## TcZnO3 (C2/m, #12)
ML-r2SCAN results
compression modulus: 145 GPa

## Zr3Am2BrO6 (Cmmm, #65)
ML-r2SCAN+rVV10 results
compression modulus: 111 GPa

## SrIrCu (P4/nmm)
ML-r2SCAN+rVV10 results
compression modulus: 55 GPa

## Al7Cu2Sb2Te6Au (R3m, #160)
ML-r2SCAN+rVV10 results
compression modulus: 58 GPa

## Ni14Ca2As9 (Aem2, #39)
ML-r2SCAN results
compression modulus: 139 GPa

## Nb4Sn3Mo6O34 (P-1)
ML-r2SCAN+rVV10 results
compression modulus: 50.9 GPa

## Ni9Nb8Zr3Hf4 (Cm, #8)
ML-r2SCAN results
compression modulus: 167 GPa

## zirconium molybdate (P-1, #2)
ML-r2SCAN results
compression modulus: 56 GPa